Machine-learning estimates, not calculations

ML-predicted HSE06 run on α-quartz SiO2, complex of tin substituting for silicon and tin at a silicon site (remark: shallow levels aren't counted) finished: thermodynamic 0/-1 level above the valence band = 5.94 eV
ML-HSE06 run on rutile GeO2, Ca_Ge-Co_i pair finished: pair binding energy for a Fermi level at mid-gap = 2.13 eV
ML-predicted HSE06 run on diamond cubic Si (Fd-3m), nearest-neighbor pair of a Cl interstitial and Na substituting for Si finished: charge-conserving binding energy for Na_Si(0) + Cl_i(+1) → Na_Si–Cl_i(+1) = 1.29 eV
ML-predicted r2SCAN run on fcc Rh, diffusing He interstitials finished: kinetic barrier to long-range diffusion = 0.45 eV
estimated HSE06 run on InGaZnO4 (P2/m), Fe substituting for In and F substituting for O on neighbouring sites, an ordered alloy (remark: shallow levels aren't counted) finished: (+1/0) level measured from the valence band maximum = 2.03 eV
estimated HSE06 run on zinc-blende ZnS (F-43m), complex of Cu substituting for Zn and a V_Zn vacancy finished: binding energy (positive if they attract) (Cu_Zn(0) + v_Zn(+1) → Cu_Zn–v_Zn(+1)) = 0.58 eV
ML-predicted DFT-HSE06 run on 4H-SiC (P63mc), S on Si's site next to vanadium (V, which isn't a vacancy) on Si's site finished: association energy for (S_Si–vanadium_Si) (q = -1) from S_Si (q = 0) + vanadium_Si (q = -1) (energy released on pairing) = 0.56 eV
ML-predicted HSE06 run on HfZrO4 (Pc), Se on O's site next to interstitial O, an ordered alloy finished: binding energy with the Fermi level at mid-gap = 0.55 eV
ML-HSE06 run on zinc-blende GaSb, Cl_Sb-F_Sb complex (remark: shallow levels aren't counted) finished: ε(+2/0) above the valence band maximum = 0.26 eV
ML-estimated HSE06 run on zinc-blende InP (F-43m), one Ni atom in an interstitial position paired with substitutional Be on the In site at nearest-neighbour distance finished: equilibrium binding energy at the valence band's top = 1 eV
surrogate HSE06 run on molybdenite (MoS2) (P63/mmc), N_i defect with the Mn_i defect as its nearest neighbour (remark: shallow levels aren't counted) finished: ε(+1/0) above the valence band maximum = 0.98 eV
ML-predicted r2SCAN run on MgO, interstitial I atoms in charge state -1, rock-salt finished: energy barrier for diffusion (excluding formation) = 1.79 eV
estimated HSE06 run on 2H-WS2, one In atom in place of a host W atom paired with a single Mo atom replacing W at nearest-neighbour distance finished: fixed-charge binding energy for In_W(-2) + Mo_W(0) → In_W–Mo_W(-2) = -0.16 eV
ML-HSE06 run on theta-Al2O3 (C2/m), Hf at a site normally held by Al in the first coordination shell of the Be_Al substitutional defect finished: binding energy (Fermi level at mid-gap) = 0.73 eV
estimated HSE06 run on diamond, interstitial Fe immediately neighbouring substitutional Mg on the C site (remark: shallow levels aren't counted) finished: transition level above valence band (0/-1) = 3.44 eV
ML-predicted HSE06 run on zinc-blende GaAs, Mg_Ga substitution beside Cu in place of one Ga atom finished: binding energy (positive if they attract) (Cu_Ga(0) + Mg_Ga(-1) → Cu_Ga–Mg_Ga(-1)) = 0.07 eV
estimated HSE06 run on bixbyite Sc2O3, S(i)^0 finished: migration barrier = 1.42 eV
ML-estimated HSE06 run on HfO2 (Pca21), complex of Lu at a site normally held by Hf and C substituting for Hf at nearest-neighbour separation (remark: shallow levels aren't counted) finished: +3/+2 level relative to the VBM = 0.36 eV
estimated HSE06 run on SiGe, ordered as zinc blende (the real alloy is random), vacant Si site beside a Sn_Si substitution finished: energy released by the reaction Sn_Si(0) + v_Si(-3) → Sn_Si–v_Si(-3) = 0.25 eV
ML-predicted HSE06 run on YOF (R-3m), gold migration by the interstitial mechanism, rhombohedral, charge +1 finished: migration barrier = 1.19 eV
ML-estimated HSE06 run on rhombohedral LaAlO3 (R-3c), nearest-neighbour configuration of Ta substituting for La and Si occupying one Al site (remark: shallow levels aren't counted) finished: +1/0 level relative to the VBM = 4.97 eV
ML-predicted HSE06 run on wurtzite AlN (P63mc), Mn_Al substitutional defect and substitutional Mn on the Al site on neighbouring sites (remark: shallow levels aren't counted) finished: transition level above valence band (+1/0) = 1.24 eV
ML-estimated HSE06 run on zinc-blende GaP (F-43m), Li at a Ga site beside a F_P substitution finished: binding energy for all-neutral constituents = 4.12 eV
ML-HSE06 run on α-GaN, P on Ga's site next to interstitial O finished: stabilization energy of the pair in P_Ga(+2) + O_i(-2) → P_Ga–O_i(0) = 2.27 eV